According to ML-r2SCAN meta-GGA, Ga2Ta3Si3 [I4/m] has a bulk modulus B0 of 171 GPa.